Compound  Space group  Case  Theory  Remark  Charge-state transition level (1−/0) referenced to the VBM [eV]
cubic Cu6TaNbSe8  #216  point defect H_i  ML-DFT-HSE06  further charges may be stable  1.47
triclinic Au3ScO6  #2  point defect N_O  ML-DFT-HSE06  further charges may be stable  2.10
monoclinic Ba2In2O5  #12  point defect O_i  ML-r²SCAN with HSE06 band edges  further charges may be stable  1.59
orthorhombic InGa4Sb5  #44  point defect V_Ga  ML-DFT-HSE06  further charges may be stable  0.01
monoclinic Cu2CdSiTeSe3  #8  point defect Au_Cd  ML-DD-RSH-CAM  further charges may be stable  0.33
tetragonal BaAg2O2  #141  point defect N_O  ML-r²SCAN with HSE06 band edges  further charges may be stable  1.51
Rh2O3(II)-type Al2O3  -  point defect B_Al  ML-r²SCAN with HSE06 band edges  further charges may be stable  6.78
YZnAsO  P4/nmm  N on O's site  ML-DFT-HSE06  further charges may be stable  0.00